Every entry in this file is a machine-learned estimate of what the listed functional would return, not a calculated or measured result. Some random noise has been added.

The complex binding energy (sum of the two neutral formation energies minus that of the neutral pair) for fluorite CaF2 containing the W-on-Ca substitution and Sn substituting for Ca as nearest neighbours, according to ML-predicted HSE06, is about 1.6 eV.
Turning to a pair of adjacent defects in β-Si3N4 comprising a single O atom replacing N and an interstitial Au atom (remark: all defects neutral), the ML-predicted HSE06 defect-pair binding energy amounts to 2.2 eV.
Estimated association energy (energy released on pairing, with all species neutral) for the P-on-N substitution with Se on the N sublattice as its nearest neighbour in BN (F-43m) (ML-predicted HSE06): about 0.9 eV.
Turning to the 1NN complex of a single Hf interstitial with Ni occupying one Ga site in zinc-blende GaAs, the ML-predicted HSE06 pair binding strength (energy by which the neutral pair lies below its separate neutral constituents) amounts to 2.1 eV.
With ML-predicted HSE06, the neutral binding energy (referenced to the two isolated neutral defects, positive if pairing is favoured) for one Mo atom adsorbed on the sheet adjacent to Se at a site normally held by Mo in monolayer MoTe2 is 2.1 eV.
As for an added H atom on top of the layer directly beside the F_S substitutional defect in monolayer MoS2 (remark: all defects neutral), the pair binding energy with ML-predicted HSE06 comes out at about 0.64 eV.
For a system consisting of Ta on the In sublattice directly beside the W interstitial in crystalline InGaZnO4, with Ga and Zn ordered in rows (remark: all defects neutral), the ML-predicted HSE06 pairwise binding energy is 0.0 eV.
Checked the ML-predicted HSE06 defect-pair binding energy (all species neutral, positive for attraction) for the first-neighbour pair formed by Bi on the C sublattice and a single Ta interstitial in SiC (P63mc) and got 0.69 eV.
